Machine-learning estimates, not calculations

Pbcn Mo2C(101) on P63mc BeO(10-10) by ML-r2SCAN+rVV10 (remark: this method failed a lab check: work of separation) => interface separation energy 1.1 J m-2
CuZn(110) on zircon-type YPO4(100) by ML-r2SCAN+rVV10 (remark: this method failed a lab check: a work of adhesion's change between two substrates) => work of interfacial separation per unit area 0.6 J m-2
I4/mcm Mo5Si3(101) on R-3c GaF3(01-12) by ML-r2SCAN+rVV10 (remark: this method failed a lab check: work of separation) => interface separation energy 1.3 J m-2
Pbam Ru5Si3(010) on Pm-3m LaCd(100) by ML-r2SCAN+rVV10 => interface separation energy 3.9 J m-2
I4/mcm CoSn2(101) on P-6m2 MoP(10-11) by ML-r2SCAN+rVV10 => interface separation energy 2.7 J m-2
Pm-3n V3Ge(110) on Fm-3m Co2MnGe(100) by ML-r2SCAN+rVV10 => interface separation energy 5.5 J m-2
P-4m2 CdZnTe2(100) [zincblende (110)] on Pm-3m RbCaF3(110) by ML-r2SCAN+rVV10 => interface separation energy 0.7 J m-2
La(111) on wolframite-type ZnWO4(010) by ML-r2SCAN+rVV10 (remark: this method failed a lab check: a work of adhesion's change between two substrates) => work of interfacial separation per unit area 1.8 J m-2
Pm-3m LuPd(100) on Fm-3m LaS(100) by ML-r2SCAN+rVV10 => interface separation energy 1.5 J m-2
P63/m LaBr3(10-10) on P63/mmc MoTe2(0001) by ML-r2SCAN+rVV10 => interface separation energy 0.2 J m-2
I41/amd Sn(101) on Pm-3m HoTl(111) by ML-r2SCAN+rVV10 => interface separation energy 1.9 J m-2
Pm-3m ScAl3(111) on Fm-3m Al(100) by ML-r2SCAN+rVV10 => interface separation energy 2 J m-2
Fm-3m SrCl2(111) on F-43m AlSb(111)B by ML-r2SCAN+rVV10 => interface separation energy 0.3 J m-2
Zn(0001) on rock salt-type HfN(001) by ML-r2SCAN+rVV10 (remark: this method has passed no lab check, and failed one on pairs that react) => work of interfacial separation per unit area 1.9 J m-2
Fm-3m Rh(111) on R-3m Sr2NI(0001) by ML-r2SCAN+rVV10 (remark: this method failed a lab check: work of separation) => interface separation energy 0.5 J m-2
Pnnm CrB4(100) on P63/mmc Co(10-10) by ML-r2SCAN+rVV10 => interface separation energy 5 J m-2
Pnnm OsSb2(101) on I4/mmm K2UO4(001) by ML-r2SCAN+rVV10 => interface separation energy 0.4 J m-2
Pbcn Mo2C(101) on I4/mmm Ba2PbO4(112) by ML-r2SCAN+rVV10 (remark: this method failed a lab check: work of separation) => interface separation energy 3.3 J m-2
R-3m LiPb(11-20) on I4/mmm Ba2SnO4(001) by ML-r2SCAN+rVV10 (remark: this method failed a lab check: work of separation) => interface separation energy 0.8 J m-2
R-3 CaMgC2O6(10-11) on P63/mmc BaNiO3(10-10) by ML-r2SCAN+rVV10 => interface separation energy 0.9 J m-2
P63/mmc Ti(10-10) on P-62m TaN(10-11) by ML-r2SCAN+rVV10 => interface separation energy 5 J m-2
Fm-3m Cs2PbCl6(111) on Fm-3m Rb2PbCl6(111) by ML-r2SCAN+rVV10 => interface separation energy 0.3 J m-2
P63/mmc Nb2GaC(0001) on P-3m1 Mg3Sb2(0001) by ML-r2SCAN+rVV10 (remark: this method failed a lab check: work of separation) => interface separation energy 2.4 J m-2
Au(111) on scheelite-type HfGeO4(112) by ML-r2SCAN+rVV10 (remark: this method failed a lab check: a work of adhesion's change between two substrates) => work of interfacial separation per unit area 0.9 J m-2
P4/mbm Nb3B2(100) on P-3m1 SrMg2Sb2(10-11) by ML-r2SCAN+rVV10 (remark: this method failed a lab check: work of separation) => interface separation energy 1.7 J m-2
La(001) on N-terminated ε-Fe2N-type Ta2N(0001) by ML-r2SCAN+rVV10 (remark: this method has passed no lab check, and failed one on pairs that react) => work of interfacial separation per unit area 3 J m-2
Fm-3m ThN(110) on Immm V3B4(001) by ML-r2SCAN+rVV10 => interface separation energy 2.9 J m-2
Fm-3m BaO(100) on Pnma BiCuS2(001) by ML-r2SCAN+rVV10 => interface separation energy 0.6 J m-2
Fm-3m Al(111) on Pbcn MgNb2O6(010) by ML-r2SCAN+rVV10 (remark: this method failed a lab check: work of separation) => interface separation energy 1.1 J m-2
P63/mcm Zr5Si3(10-10) on P42/mnm MoO2(100) by ML-r2SCAN+rVV10 => interface separation energy 3 J m-2
P63/mmc RhTe(10-11) on P6/mmm TiB2(10-12) by ML-r2SCAN+rVV10 => interface separation energy 3.2 J m-2
Fm-3m TaN(100) on Cmcm CaTi2O4(001) by ML-r2SCAN+rVV10 => interface separation energy 2.1 J m-2